ML-r²SCAN gives the (001) surface of BaLaSbO (P4/nmm) (from the bulk band edges) a valence band maximum below the vacuum level of 2.98 eV.
ML-r2SCAN+rVV10 gives Sn0.52Ge0.25Y0.23O1.885 glass (remark: a learned potential made the glass) a ΔE_form of -2.17 eV per atom.
an ML model of a dielectric-dependent hybrid with spin–orbit coupling gives the interface of β-(Al0.75Ga0.25)2O3 with β-AlGaO3, pseudomorphic on β-Al0.5In0.25Ga1.25O3(001) (remark: this method failed a lab check) a conduction band offset (second layer relative to the first layer) of -0.37 eV.
ML-r²SCAN predicts that PtCaSr2O6 (P2_1/c) has a plasma frequency of 1.03 eV.
ML-r²SCAN predicts that AlBa on amorphous ZrO2 with 4.5 O/nm² between them (remark: a learned potential made the glass) has an unrelaxed interfacial separation energy per unit area of 2.75 J/m^2.
ML-r2SCAN+rVV10 gives Hf(0001) on ScPO4(100) (zircon structure) (remark: this method failed a lab check) a W_sep of 1.40 J/m^2.
ML-r2SCAN+rVV10 predicts that AuAg2CsS2 (C2/m) has an effective hole mass of 0.62 m0.
ML-r2SCAN+rVV10 predicts that the (01-12) surface of Ga2Hg3K2 (R-3m) has a surface formation energy of 0.43 J/m^2.
ML-r2SCAN+rVV10 gives the (0001) surface of Zn2Th2Si2TeSe2 (R-3m) a work function of 5.03 eV.
ML-r2SCAN+U gives MgCeF6 (Fm-3m) an E_form of -3.85 eV per atom.
ML-RPBE gives the (22-1) surface of Nb4In3CoO16 (C2) a RPBE ΔE_ads(*H) of -1.31 eV.
ML-r²SCAN gives ullmannite (NiSbS) (remark: without LO-TO splitting) a highest-frequency Γ mode without LO–TO splitting of 303 1/cm.
ML-r2SCAN+rVV10 gives Se in dilute solid solution in As (R-3m) a dissolution energy from the elemental solute of 0.08 eV.
ML-r²SCAN predicts that the (100) surface of ZnSr4O (Cmcm) has a work function of 2.54 eV.
ML-r2SCAN with HSE06 band edges predicts that Lu3Si5 on α-Ga2O3(0001) (remark: this method failed a lab check) has an n-type Schottky barrier height of -0.05 eV.
ML-r²SCAN predicts that AlAgCsF6 (R3) has an estimated VBM–CBM gap of 0.75 eV.
ML-r²SCAN predicts that the (010) surface of Bi2K4O9 (P-1) has a valence band maximum below the vacuum level of 4.39 eV.
ML-r2SCAN with HSE06's shift gives amorphous Hf68Nb32 oxide (remark: a learned potential made the glass; this method failed a lab check) an estimated optical band gap (Tauc) of 4.34 eV.
ML-r²SCAN predicts that the (12-1) surface of Cu8SrBa3Te8 (Pm) has a valence band maximum below the vacuum level of 4.11 eV.
ML-r2SCAN+rVV10 predicts that a L12 ThRh3 (100)/tetragonal Y2BiO2 (001) junction, fit 3 (remark: this method failed a lab check) has a W_sep of 3.91 J/m^2.
ML-r2SCAN+rVV10 gives 1L-PtSe2 in contact with NbC (100) an unrelaxed separation energy per unit area of 1.00 J/m^2.
ML-r2SCAN+rVV10 gives Ir(111) on NaTaO3(010) (orthorhombic perovskite structure) (remark: this method failed a lab check) a W_sep of 0.68 J/m^2.
ML-r2SCAN+rVV10 gives Cmcm LaRh(010) on I4/mmm Ca4P2O(101), fit 2 (remark: this method failed a lab check) a W_sep of 1.11 J/m^2.
ML-HSE06 with spin–orbit coupling predicts that the interface of InAs with Hg0.5Zn0.375Cd0.125Se, pseudomorphic on GaSb(001) (remark: this method failed a lab check) has a valence band offset (first layer relative to the second layer) of 0.34 eV.